ML estimates for real and hypothetical materials

- NaSe₃Si₂Te (P4̄m2, No. 115): ML-r²SCAN+D4 ΔHf -0.56 eV/atom
- PdS(001)/Ge(111) heterointerface: ML-r²SCAN+rVV10 with HSE06 band edges valence band offset ΔEv (positive if lower in Ge) -0.87 eV
- β-Al₀.₇₅In₀.₅Ga₀.₇₅O₃/β-AlInₓGa₁₋ₓO₃ (x = 0.5) (substrate: β-Al₀.₂₅In₀.₂₅Ga₁.₅O₃(010)): an ML model of a dielectric-dependent hybrid + SOC (remark: this method failed a lab check) valence band offset ΔEv (positive if lower in β-AlIn₀.₅Ga₀.₅O₃) 0.09 eV
- Pnma TiSi(110) on Pa-3 MgSe2(110): ML-r²SCAN+rVV10 with HSE06 band edges (remark: this method failed a lab check) Schottky barrier to the conduction band 1.27 eV